Predictions of a model fitted to DFT for known or invented materials (not simulated directly).

[ML-r²SCANh] rhombohedral Cs4BaV6O18 in R3c, no. 161: ε(0) = 8.4